According to ML-r²SCAN+rVV10, bilayer TaFeTe4 (remark: this method failed a lab check) has a reversible work of separation per unit interface area of 0.360 J m-2. At the ML-DFT (r2SCAN) level, Ac2SiVO6 [No. 13] shows a formation energy of -3.31 eV per atom.